Estimates for ideal, clean interfaces

Crystal, Theory, Remark, Work of separation [J m⁻²]
tetragonal TiAl3(001)/cubic LaSb(100) interface, ML-r2SCAN+rVV10, -, 1.65
monoclinic HfSe3(001)/cubic La2Hf2O7(110) interface, ML-r2SCAN+rVV10, -, 0.35
Cmcm NbB(111) on Imm2 Cu2SnTe3(010), ML-r2SCAN+rVV10, -, 2.01
Pb(001) on MoN(10−10) (δ-MoN structure), ML-r2SCAN+rVV10, "this method has passed no lab check, and failed one on pairs that react", 0.96
Ce(111) coating on B-terminated ScB2(0001) (aluminium diboride type), ML-r2SCAN+rVV10, "this method has passed no lab check, and failed one on pairs that react", 5.7
rhombohedral RbHoO2(0001)/orthorhombic PbZrO3(011) interface, ML-r2SCAN+rVV10, -, 0.59
R-3m NaHF2(01-12) on F-43m BAs(110), ML-r2SCAN+rVV10, -, 0.73
Fm-3m ScSb(100) on P4/nmm AcOCl(001), ML-r2SCAN+rVV10, this method failed a lab check: work of separation, 0.9